Calculated results with some random noise added

| compound | symmetry | system | method | binding energy of the neutral pair [eV] |
|---|---|---|---|---|
| diamond cubic Si | Fd-3m | one P atom in place of a host Si atom adjacent to Bi at a site normally held by Si | approximate HSE06 | 1.18 |